| formula | symmetry | functional | valence-band hole effective mass [m_e] |
|---|---|---|---|
| tetragonal Br₂Cl₄Cs₂Ti | I4/mmm | ML-r2SCAN+rVV10 | 1.89 |
| C10H12Br2O4 | P21/c | ML-r2SCAN+rVV10 | 5.9 |
| orthorhombic BiO₁₄Ta₅ | Pnma | ML-r²SCAN | 4.0 |
| monoclinic Cu₃HfIr₂O₁₈Sr₉ | C2/c | ML-r²SCAN | 4.7 |